Machine-learning estimates, not calculations

surrogate r2SCAN+rVV10 gives a film of tetragonal AgLaOS(001) on cubic ScPdSb(100) a work of separation (WoS) of 1.6 J/m^2.
surrogate r2SCAN+rVV10 gives a film of B2 HoRh(100) on monoclinic NbAs₂(101̄) a work of separation (WoS) of 3.1 J/m^2.